These calculated values have been blurred a little, so none is exact

approximate HSE06 gives oxygen-site carbon next to an interstitial hydrogen atom in monoclinic HfO2 [P2_1/c, monoclinic] (remark: C_O–H_i(+5) may not be converged) a (5+/3+) charge transition level above the VBM of 2.26 eV.